monoclinic C3 S3 Ta2 Ti4 in C2/c by ML-r²SCAN => formation energy with spin-orbit coupling -1.3 eV/atom
CaCo2In in Fm-3m by ML-r²SCAN => formation energy with spin-orbit coupling 0.1 eV/atom
tetragonal Mg2 Pb1 S4 in P4$_{1}$22 by ML-r²SCAN => formation energy with spin-orbit coupling -1.0 eV/atom
trigonal Au6 In8 La4 Pt5 in P3m1 by ML-r²SCAN => formation energy with spin-orbit coupling -0.8 eV/atom